Approximate values: calculated results with some random noise added.

Here the E_mig for 3D diffusion for Ag migration by the interstitial mechanism in Y3Al5O12 (Ia-3d, garnet, charge +1) is given by approximate hybrid DFT (HSE06) as 0.40 eV.
Our approximate DFT (r2SCAN) estimate of the solute-vacancy binding energy (positive = attractive) for vacancy-assisted diffusion of substitutional rhenium on rhodium sites in Rh (Fm-3m, fcc) is 0.0 eV.
For vacancy-assisted diffusion of substitutional zirconium on titanium sites in Ti (P6_3/mmc, hcp), the E_mig for 3D diffusion at the approximate DFT (r2SCAN) level of theory is about 0.4 eV.
Approximate r2SCAN+rVV10 with HSE06 band edges | P63/m AcBr3(11-20) on F-43m AlP(110) | conduction band offset (AcBr3 relative to AlP) | 0.55 eV
For Sb in place of As at the interface of In0.5Al0.5As on In0.5Ga0.5As(001) (1.44×10¹⁴ per cm²), approximate DFT (r2SCAN) gives the E(solute at interface) − E(solute in bulk In0.5Al0.5As) as -0.2 eV.
Approximate DFT (r2SCAN) | the C(Si)–Ge(Si) center in beta-Si3N4 | lowest energy found relative to the nearest-neighbour configuration for defects 3.89 Å apart in charge state 0 | about 0.1 eV
If approximate dielectric-dependent hybrid with spin–orbit coupling is used for the junction between K0.5Na0.5Ta0.25Nb0.75O3 and K0.5Ag0.5Ta0.25Sb0.75O3 grown on K0.5Na0.5Ta0.25Nb0.75O3(001) (remark: this method failed a lab check: barrier for electrons), the resulting conduction band offset (K0.5Ag0.5Ta0.25Sb0.75O3 relative to K0.5Na0.5Ta0.25Nb0.75O3) is about -0.41 eV.
Within the approximate r2SCAN with HSE06 band edges approximation, the Φ_Bp for Yb on an α-Ga2O3 (0001) substrate (remark: this method failed its lab check) takes the value about 4.62 eV.
For the (5+/3+) thermodynamic transition level above the valence band edge of the Mg(Hf)–N(O) center in baddeleyite-type HfO2 (remark: the host may rearrange around Mg_Hf–N_O(+5); Mg_Hf–N_O(+5) may not be converged; Mg_Hf–N_O(+3) has rearranged away from the named sites), approximate DFT (r2SCAN) yields about -0.42 eV.
Within the approximate HSE06 (Ansatz, unrelaxed) approximation, the electron barrier height shift for the P-doped a-Co0.50Si0.50/Si contact (sample 3, dopant on Si site 1 in plane 3, with 4 Si neighbors) takes the value -1.00 eV.
For R-3m CdCN2(11-20) on Fm-3m Na2S(110), we find the approximate r2SCAN+rVV10 work of separation W_sep to be about 0.85 J m-2.
In the case of In0.5Al0.5As on InP(001) with F incorporated interstitially at the interface (sheet concentration of 1.43×10¹⁴ atoms/cm²), the ΔE (interface interstitial minus main interface site) from approximate hybrid DFT (HSE06) is about 0.0 eV.
The segregation energy relative to the bulk for substitutional Al on Si site 1 (2 Ti and 4 Si neighbors) in the film of the amorphous Ti0.50Si0.50/Si contact (sample 6), according to approximate r2SCAN (VASP, unrelaxed), is about -1.3 eV.
The entry for I-4 ZnIn2Se4(100) on P4/nmm LaSF(001) records the approximate r2SCAN+rVV10 with HSE06 band edges valence band offset (ZnIn2Se4 relative to LaSF) as about 0.2 eV.
